Estimates, from a fitted model

Table. ML-estimated Debye temperature [K].
CdMgYb: 201
CdLa₃: 148
BCrNbTiZr: 402
Ta₁.₉Nb₀.₁Fe₀.₈₅Se₄: 226
Ho₀.₉Dy₀.₁ (P6₃/mmc, hexagonal): 184
Nb2.7Ni0.3In: 314
Ba₀.₂₂Cs₀.₇₈SbS₃: 171
Co₂LaO₂: 366
In₀.₁Ga₀.₉As: 326
Se₁.₈S₁.₂N₂O₂: 184
Ag3Ir: 236
AlCuDy: 311
Fe₀.₈₂Co₀.₁₈Sb₂S₄: 242
Si5SnPH4NO3: 345
HoBi5: 117
Nd2GaRh2: 204